Provenance: each value below was estimated by a machine-learned model emulating the named method, and none was calculated or measured. Some random noise has been added.

Estimated neutral-pair binding energy (positive when the pair is more stable than its separate neutral parts) for GeO2 (P3121) containing Hf substituting for Ge and C at a site normally held by O as nearest neighbours (surrogate HSE06): about -0.4 eV.
Based on surrogate HSE06, the defect binding energy (pair and separate parts all uncharged, positive means bound) for a pair of adjacent defects in monolayer MoS2 comprising an adsorbed W atom and one As atom in place of a host Mo atom is estimated at about 3.0 eV.
According to surrogate HSE06, the neutral binding energy (referenced to the two isolated neutral defects, positive if pairing is favoured) for ZnSe (F-43m) with one Ru atom in place of a host Zn atom sitting right next to substitutional Te on the Se site equals 0.8 eV.
According to surrogate HSE06, the binding energy (drop in energy from two distant neutral defects to one neutral pair) for Ta at an interstitial site adjacent to one Na atom in place of a host Be atom in BeO (P63mc) equals about 7.56 eV.
Evaluating the binding energy (separated minus paired, all defects neutral) for a single W interstitial in the first coordination shell of substitutional Re on the Ga site in GaP (F-43m) with surrogate HSE06 gives about 1.4 eV.
Entry for one Se atom in place of a host O atom immediately neighbouring substitutional Ga on the Ge site in GeO2 (P42/mnm): surrogate HSE06 pair binding energy (energy of the isolated neutral defects minus that of the neutral pair) = 0.67 eV.
Within the surrogate HSE06 approximation, the defect-defect binding energy for the Ni_In substitutional defect next to Bi substituting for P in zinc-blende InP (remark: all defects neutral) takes the value 0.4 eV.
The entry for Ga on the Si sublattice as a nearest neighbour of substitutional Pd on the N site in Si2N2O (Cmc21) records the surrogate HSE06 neutral binding energy (referenced to the two isolated neutral defects, positive if pairing is favoured) as 1.54 eV.
Surrogate HSE06 | interstitial Zn immediately neighbouring the Pt interstitial in 4H-SiC | neutral-pair binding energy (positive when the pair is more stable than its separate neutral parts) | about 2.21 eV
